{"formula": "crystalline Ta3NbN4/a-HfO2 stack, with 4.5 O/nm² at the interface", "xc": "ML-DFT-r2SCAN", "remark": "a learned potential made the glass; this method failed a lab check", "effective work function [eV]": 4.59}
{"formula": "ScTi2Zn2 intermetallic", "sg": "C2/m, #12", "xc": "ML-DFT-r2SCAN", "formation energy [eV per atom]": -0.17}